Machine-learning estimates, not calculations

Within ML-predicted HSE06, substitutional carbon on the oxygen site next to a vacant yttrium site in C-type yttrium sesquioxide (remark: shallow levels aren't counted) is found to have a transition level above valence band (-4/-5) of 4.93 eV.
P on Si's site next to Sb on Si's site in β-Si3N4 [P63/m] was studied in ML-HSE06, where its binding energy (positive if they attract) (P_Si(+1) + Sb_Si(-1) → P_Si–Sb_Si(0)) equals 1.19 eV.
Substitutional sulfur on the oxygen site next to substitutional tungsten on the gallium site in β-gallium sesquioxide [No. 12] was studied in surrogate HSE06 (remark: shallow levels aren't counted), where its transition level above valence band (+7/+5) equals 0.55 eV.
Interstitial C next to interstitial vanadium (V, which isn't a vacancy) in diamond cubic Si [Fd-3m] was studied in ML-estimated HSE06, where its binding energy (positive if they attract) (between neutral defects) equals 2.29 eV.
Within ML-predicted HSE06, Te on O's site next to a vacancy of Cu in Cu2O [Pn-3m] (remark: shallow levels aren't counted) is found to have a transition level above valence band (+2/+1) of 0.36 eV.
Sr on Si's site next to interstitial F in alpha-quartz SiO2 [P3221] was studied in ML-predicted HSE06 (remark: shallow levels aren't counted), where its transition level above valence band (+2/+1) equals 0.28 eV.
Within ML-HSE06, Si on As's site next to interstitial F in zinc-blende GaAs [F-43m] (remark: shallow levels aren't counted) is found to have a transition level above valence band (0/-2) of 0.81 eV.
Substitutional boron on the lanthanum site next to substitutional selenium on the oxygen site in hexagonal lanthanum sesquioxide was studied in surrogate HSE06 (remark: shallow levels aren't counted), where its transition level above valence band (+8/+6) equals 0.34 eV.